Formula & Method & Predicted E$_{g}$(first layer) [eV] \\
\hline
AlSb/In0.1875Al0.4375Ga0.375Sb on AlSb(001) & ML-HSE06 + spin-orbit coupling & 1.53 \\